Estimates, from a fitted model

# ML-estimated Debye characteristic temperature [kelvins]; ML-estimated enthalpy of formation [eV/atom]; ML-estimated bulk modulus [gigapascals]; ML-estimated melting point [kelvin]; ML-estimated atomic volume [Å³]
BaCrAgAs2, 231, -0.63, 54, 1384, 22.7
KAgS (Pnma, No. 62), 211, -0.80, 27.9, 1003, 25.1
HfRu2.3Si1.7, 368, -0.9, 223, 2205, 14.37
ZnP₂Cl₁₂, 170, -0.9, 10.1, 313, 27.4
TmCr₄Cd₁₂, 227, 0.00, 74, 1071, 20.1
LiEr₂Hf₂Ta₂Zn, 217, -0.10, 86, 1500, 21.1
Mn2BeAs2, 323, -0.35, 60, 1411, 17.09
Na₂PtCl₄, 187, -1.5, 17.0, 710, 24.6
Gd₃CoAl₃Ge₁.₈₈Ni₀.₁₂, 330, -0.75, 85, 1646, 19.54
HoMn₃, 307, -0.14, 80, 1511, 16.78
Na₂GaHg, 181, -0.20, 27.7, 627, 23.1
Zr₀.₇Nb₀.₃As₁.₄Se₀.₅, 361, -1.0, 115, 1715, 19.16
Bi₀.₈Te₀.₁₈₉Pd₀.₉₉O₀.₀₂₁, 158, -0.35, 93, 989, 21.3
HfCr2Ga4, 364, -0.29, 125, 1383, 15.19
Zr₂Pd₀.₄Co₀.₆ (I4/mcm, No. 140), 218, -0.41, 105, 1329, 19.20
As₂CdRb₄, 138, -0.48, 15.3, 921, 42.2
Mn₅Cd₈, 233, 0.02, 66, 1002, 18.65
BeSiAs2, 457, -0.29, 87, 1697, 18.75
GeAs2O7, 480, -1.6, 78, 1243, 12.12
Sr2Li3Ni4Ge5, 303, -0.50, 62, 1195, 17.60
BaCo₂Se₉, 202, -0.57, 33.1, 984, 24.2
CaTi₂(BO₄)₂, 592, -3.1, 113, 1535, 10.69
DyNi₂Al, 308, -0.53, 101, 1471, 16.27
Pt₀.₉₃Se₁.₈O₀.₂ (Pa3̄, No. 205), 219, -0.36, 63, 1164, 19.72
Fe0.7Pd0.3, 341, -0.05, 142, 1494, 13.41
Ca2Cr3(VSe)2, 325, -0.68, 74, 1684, 18.20
Nd6Ni(SnS7)2, 272, -1.7, 61, 1545, 22.4
NdGe₅Pd, 274, -0.49, 91, 1108, 19.71
Na₈In₂S₇, 268, -1.2, 28.0, 1187, 23.6
CrAgTe2, 143, -0.32, 45.6, 1119, 25.0
PrCr₂Sb₂, 233, -0.53, 67, 1553, 22.1
Ta₂Cl₉, 155, -1.5, 14.5, 552, 25.8